Estimates, from a fitted model

# ML-estimated energy gap [eV]; ML-estimated total thermal conductivity [W/(m K)]
CuIn0.35Al0.65Se2: 1.85 2.1
Sr3BeNb3ScO13: 3.92 1.3
CsZn2BBr2O3: 5.95 1.7
Gd(InSe2)3: 1.06 0.76
Bi2Te2.66Se0.34: 0.21 1.1
CuIn0.66Zn0.34Se2: 1.14 2.8
K2Tl2Ge2PdS9: 1.93 0.79
Sm(InTe2)3: 0.67 0.54